Machine-learning estimates, not calculations

| Crystal | Symmetry | Case | Method | Remark | Result |
|---|---|---|---|---|---|
| α-gallium nitride | - | defect pair of Ca on the Ga site and C on the N site | ML-estimated HSE06 hybrid DFT | shallow levels aren't counted | (2+/0) CTL above the VBM 0.8 eV |
| cubic Sc2O3 | Ia-3 | Ga on O's site next to N on O's site | estimated HSE06 hybrid DFT | shallow levels aren't counted | (3-/4-) CTL above the VBM 5.5 eV |
| monoclinic zirconia | - | defect pair of the vanadium interstitial and Y on the Zr site | ML-estimated HSE06 hybrid DFT | shallow levels aren't counted | (0/-) CTL above the VBM 4.25 eV |
| monoclinic HZO | Pc | defect pair of Sr on the Hf site and Fe on the Hf site, an ordered alloy | ML-estimated HSE06 hybrid DFT | shallow levels aren't counted | (4-/5-) CTL above the VBM 5.57 eV |
| sinoite (disilicon dinitride oxide) | - | defect pair of Zr on the Si site and Al on the Si site | estimated HSE06 hybrid DFT | shallow levels aren't counted | (+/0) CTL above the VBM 0.11 eV |
| zinc-blende indium phosphide | - | defect pair of Ga on the P site and Ga on the P site | ML-estimated HSE06 hybrid DFT | shallow levels aren't counted | (-/2-) CTL above the VBM 1.12 eV |
| anatase titanium dioxide | - | defect pair of the F interstitial and Al on the Ti site | estimated HSE06 hybrid DFT | shallow levels aren't counted | (0/-) CTL above the VBM 1.19 eV |
| 4H-SiC | P63mc | As on Si's site next to Ru on C's site | ML-predicted HSE06 hybrid DFT | shallow levels aren't counted | (0/-) CTL above the VBM 3.04 eV |
| zinc-blende GaAs | F-43m | Cu on Ga's site next to Nb on Ga's site | estimated HSE06 hybrid DFT | shallow levels aren't counted | (0/-) CTL above the VBM 0.82 eV |
| θ-Al2O3 | C2/m | C on Al's site next to interstitial Cu | surrogate HSE06 hybrid DFT | shallow levels aren't counted | (0/-) CTL above the VBM 5.29 eV |
| monoclinic gallium oxide | - | defect pair of the C interstitial and Fe on the Ga site | surrogate HSE06 hybrid DFT | shallow levels aren't counted | (3+/2+) CTL above the VBM 0.27 eV |
| m-hafnium oxide | - | defect pair of the Co interstitial and C on the O site | surrogate HSE06 hybrid DFT | shallow levels aren't counted | (-/2-) CTL above the VBM 4.91 eV |
| diamond cubic silicon | Fd-3m | defect pair of a Si vacancy and a substitutional Ag dopant | estimated HSE06 hybrid DFT | shallow levels aren't counted | (-/2-) CTL above the VBM 1.1 eV |
| C-type yttrium oxide | - | defect pair of Mg on the Y site and Cl on the O site | estimated HSE06 hybrid DFT | shallow levels aren't counted | (3+/2+) CTL above the VBM 0.23 eV |
| hexagonal La2O3 | P-3m1 | Ca on La's site next to S on O's site | ML-predicted HSE06 hybrid DFT | shallow levels aren't counted | (5+/3+) CTL above the VBM 1.32 eV |
| 2H-MoS2 | P63/mmc | Nb on Mo's site next to Sc on Mo's site | estimated HSE06 hybrid DFT | shallow levels aren't counted | (2-/3-) CTL above the VBM 1.02 eV |
| wurtzite ZnO | P63mc | As on Zn's site next to interstitial H | estimated HSE06 hybrid DFT | shallow levels aren't counted | (4+/2+) CTL above the VBM 0.71 eV |
| wurtzite AlN | P63mc | As on N's site next to Mn on Al's site | ML-HSE06 hybrid DFT | shallow levels aren't counted | (2+/+) CTL above the VBM 1.19 eV |
| cubic calcium fluoride | Fm-3m | defect pair of P on the F site and Ga on the Ca site | surrogate HSE06 hybrid DFT | shallow levels aren't counted | (0/-) CTL above the VBM 5.24 eV |
| β-silicon nitride | - | defect pair of a Si vacancy defect and Ca on the Si site | ML-estimated HSE06 hybrid DFT | shallow levels aren't counted | (2-/3-) CTL above the VBM 2.67 eV |
| tetragonal tin monoxide | - | defect pair of In on the Sn site and Ba on the Sn site | surrogate HSE06 hybrid DFT | shallow levels aren't counted | (0/-) CTL above the VBM 0.12 eV |
| hafnon (hafnium silicate) | - | defect pair of Sr on the Si site and Fe on the Hf site | ML-estimated HSE06 hybrid DFT | shallow levels aren't counted | (2-/3-) CTL above the VBM 3.05 eV |
| zinc-blende SiGe | F-43m | defect pair of Sn on the Ge site and Re on the Si site, an ordered alloy | estimated HSE06 hybrid DFT | shallow levels aren't counted | (0/-) CTL above the VBM 1.08 eV |
| zinc-blende ZnS | F-43m | defect pair of Se on the S site and Ca on the Zn site | surrogate HSE06 hybrid DFT | shallow levels aren't counted | (+/0) CTL above the VBM 0.34 eV |